Estimated by a model fitted to DFT

{"formula": "4H-SiC", "sg": "P63mc", "case": "La on C's site next to interstitial Na", "xc": "ML-estimated HSE06", "binding energy at E_F = the conduction band's bottom [eV]": 1.01}
{"formula": "zinc-blende SiGe", "sg": "F-43m", "case": "one H atom in an interstitial position directly beside a single O atom replacing Si, an ordered alloy", "xc": "estimated HSE06", "binding energy, neutral complex from neutral partners [eV]": 1.86}
{"formula": "silicon", "case": "single Pd atom replacing Si directly beside a single S atom replacing Si", "xc": "surrogate HSE06", "binding energy (positive if they attract) (Pd_Si(0) + S_Si(+2) → Pd_Si–S_Si(+2)) [eV]": 1.24}
{"formula": "α-GaN", "case": "nearest-neighbor pair of sulfur in place of one nitrogen atom and hafnium at a gallium site", "xc": "ML-predicted HSE06", "pair binding energy for a Fermi level at the valence band's top [eV]": -0.75}
{"formula": "zinc-blende GaP", "case": "Cl substituting for P paired with the O-on-P substitution at nearest-neighbour distance", "xc": "surrogate HSE06", "binding energy evaluated at mid-gap [eV]": 0.76}
{"formula": "tetragonal SrTiO3", "sg": "I4/mcm", "case": "As at a site normally held by Ti immediately neighbouring an extra K atom between lattice sites", "xc": "ML-predicted HSE06", "binding energy (attraction positive) for As_Ti(+1) + K_i(+1) → As_Ti–K_i(+2) [eV]": 0.05}
{"formula": "polar orthorhombic HfO2", "case": "nearest-neighbor pair of a Li interstitial and Lu on the Hf site", "xc": "surrogate HSE06", "binding energy (positive if they attract) (between neutral defects) [eV]": 5.3}
{"formula": "2H-WSe2", "sg": "P63/mmc", "case": "N_Se-F_i complex", "xc": "surrogate HSE06", "binding energy (positive if they attract) (Fermi level at mid-gap) [eV]": -0.2}